- P (space group Cmce), dilute Ga solute: ML-r²SCAN+rVV10 enthalpy of solution from the pure element 0.54 eV
- Y8Ni7B32Ir (space group P2, no. 3): ML-r²SCAN formation energy -0.57 eV atom⁻¹